Machine-learning estimates, not calculations

According to ML-estimated r2SCAN+rVV10, Ti (10$\bar{1}$0) (P6$_{3}$/mmc) grown on In (101) (I4/mmm) has a work of separation of 2.87 J/m².

At the ML-estimated r2SCAN+rVV10 level, YScO$_{3}$ (001) (Pnma) grown on NaMgF$_{3}$ (001) (Pnma) shows a work of separation of 2.02 J/m².

According to ML-estimated r2SCAN+rVV10, ScCl$_{3}$ (0001) (R$\bar{3}$) grown on ZrO$_{2}$ (101) (P4$_{2}$/nmc) has a work of separation of 0.32 J/m².

According to ML-estimated r2SCAN+rVV10, MoTe$_{2}$ (0001) (P6$_{3}$/mmc) grown on ScVO$_{4}$ (100) (I4$_{1}$/amd) has a work of separation of 0.37 J/m².

According to ML-estimated r2SCAN+rVV10, As$_{2}$SO$_{6}$ (001) (P2$_{1}$2$_{1}$2) grown on TiO$_{2}$ (100) (P4$_{2}$/mnm) has a work of separation of 0.42 J/m².

According to ML-estimated r2SCAN+rVV10, Nb (110)/TaN (11$\bar{2}$0) (ε-TaN type) (remark: this method has passed no lab check, and failed one on pairs that react) has a work of separation of 3.88 J/m².

According to ML-estimated r2SCAN+rVV10, Imma BaAg2(011) on Imm2 SrSi6N8(110) (remark: this method failed a lab check: work of separation) has a work of separation of 1.8 J/m².

At the ML-estimated r2SCAN+rVV10 level, LiF (100) (Fm$\bar{3}$m) grown on NbRuSb (100) (F$\bar{4}$3m) shows a work of separation of 0.46 J/m².

According to ML-estimated r2SCAN+rVV10, Cmcm HfSi2(010) on Pm-3m Ti3InN(100) has a work of separation of 3.76 J/m².

According to ML-estimated r2SCAN+rVV10, Rh$_{2}$P (100) (Fm$\bar{3}$m) grown on Bi$_{4}$Te$_{3}$ (10$\bar{1}$1) (R$\bar{3}$m) (remark: this method failed a lab check: work of separation) has a work of separation of 2.85 J/m².

According to ML-estimated r2SCAN+rVV10, IrO$_{2}$ (101) (P4$_{2}$/mnm) grown on MnO$_{2}$ (100) (P4$_{2}$/mnm) (remark: this method failed a lab check: work of separation) has a work of separation of 3.44 J/m².

At the ML-estimated r2SCAN+rVV10 level, Pm-3m YB6(111) on P6222 TaGe2(0001) shows a work of separation of 2.43 J/m².

According to ML-estimated r2SCAN+rVV10, Pnnm Ti2Se(110) on Im-3m Fe(111) has a work of separation of 4.24 J/m².

At the ML-estimated r2SCAN+rVV10 level, CoSi (100) (P2$_{1}$3) grown on Ca (100) (Fm$\bar{3}$m) shows a work of separation of 2.25 J/m².

At the ML-estimated r2SCAN+rVV10 level, W (110) (Im$\bar{3}$m) grown on Rh (100) (Fm$\bar{3}$m) shows a work of separation of 6.59 J/m².

According to ML-estimated r2SCAN+rVV10, Ta$_{4}$AlC$_{3}$ (0001) (P6$_{3}$/mmc) grown on WSi$_{2}$ (001) (I4/mmm) has a work of separation of 4.52 J/m².